Surrogate-model predictions

zinc-blende InP (space group F-43m), vacancy left by a missing In atom and Cl at a site normally held by P side by side | estimated HSE06 | binding energy of the complex formed via Cl_P(+2) + v_In(-3) → Cl_P–v_In(-1): 2.8 eV
monoclinic HfO2, first-neighbour pair formed by a single B atom replacing Hf and substitutional Sr on the Hf site | ML-HSE06 | binding energy evaluated at the host's own trapped hole's level: 0.52 eV